Ni4Sn3Si [P21/m] by ML-DFT-r2SCAN => plasma frequency ω$_{p}$ 5.1 eV
In3Sn2SbPd14 [C2] by ML-DFT-r2SCAN => plasma frequency ω$_{p}$ 3.9 eV
rhombohedral Co$_{6}$CuMnNb$_{2}$V$_{2}$ [R$\bar{3}$m] by ML-DFT-r2SCAN => plasma frequency ω$_{p}$ 2.2 eV
tetragonal HHf$_{2}$N [P4/mmm] by ML-r2SCAN, from the Fermi surface => mean free-carrier plasma frequency ω$_{pl}$ 6.1 eV
rhombohedral BaCa$_{2}$Sn$_{12}$ [R$\bar{3}$m] by ML-DFT-r2SCAN => plasma frequency ω$_{p}$ 3.2 eV
hexagonal BGa$_{3}$Nb$_{5}$ [P6$_{3}$/mcm] by ML-DFT-r2SCAN => plasma frequency ω$_{p}$ 2.8 eV
tetragonal Bi$_{2}$GaGe [P4/mmm] by ML-r2SCAN+rVV10 => plasma frequency ω$_{p}$ 8.8 eV
tetragonal Al$_{4}$InNi$_{3}$RhY [P$\bar{4}$m2] by ML-DFT-r2SCAN => plasma frequency ω$_{p}$ 4.8 eV